Formula & Space group & Case & Method & Ionisation energy [eV] \\
\hline
(116)-oriented tetragonal ordered Cs₂SbI₀.₅BrCl₄.₅ surface & I-4m2, #119 & - & ML-r2SCAN+D4 & 5.61 \\
(100)-oriented orthorhombic Na₂Cs₂Cu₆U₂As₄S₁₃ surface & I222, #23 & - & ML-r2SCAN & 4.15 \\
(10-2)-oriented triclinic GeF₄ surface & P-1, #2 & - & ML-r2SCAN+rVV10 & 10.27 \\
(11-21)-oriented hexagonal Be₂Zn₃S₅ surface & P-6m2, #187 & - & ML-r2SCAN+U & 6.37 \\
Mg4BeZnN4 & P1 & (1-11) surface & ML-r2SCAN & 3.75 \\
(130)-oriented orthorhombic KZnGaSe₃ surface & Cmcm, #63 & - & ML-r2SCAN & 5.18 \\
Li3P2N3 & R-3m & (0001) surface & ML-r2SCAN & 3.53 \\
(101)-oriented monoclinic Sr₃BaRu₂O₉ surface & P2₁/c, #14 & - & ML-r2SCAN & 3.52 \\
Zn2Sn3Sb2O13 & P-1 & (103) surface & ML-r2SCAN & 7.23 \\
(101)-oriented monoclinic Gd₂RuO₆ surface & C2/c, #15 & - & ML-r2SCAN+rVV10 & 5.80 \\
MgCdSnO4 & Imma & (110) surface & ML-r2SCAN & 5.96 \\
(0001)-oriented rhombohedral MnPbO₃ surface & R-3, #148 & - & ML-r2SCAN+rVV10 & 4.37 \\
(100)-oriented monoclinic Ag₆InSn₈Cl₂₄ surface & C2, #5 & - & ML-r2SCAN & 6.07 \\
(210)-oriented orthorhombic CaAgSb surface & Pnma, #62 & - & ML-r2SCAN & 4.12 \\
(121)-oriented orthorhombic MgZrSb₂O₈ surface & Immm, #71 & - & ML-r2SCAN & 7.51 \\
(100)-oriented monoclinic Y₂SnSe₄ surface & C2/m, #12 & - & ML-r2SCAN+rVV10 & 4.96 \\